Machine-learning estimates (not calculations)

Compound  Symmetry  System  Theory  Remark  Result
cubic Mo3Ge(100)/tetragonal AuI(001) interface  -  -  ML-r2SCAN+rVV10 with HSE06 band edges  this method failed a lab check  electron barrier 1.6 eV
Rh  Fm-3m  dilute Se solute  ML-DFT-r2SCAN  -  heat of solution from its element 1.0 eV
Ca2IBr3(10-10) surface  P-3m1  from the bulk band edges  ML-r2SCAN+rVV10  -  ionization energy 7.2 eV
CuGe2Hg2  I4/mmm  -  ML-DFT-r2SCAN  -  estimated band gap 0.0 eV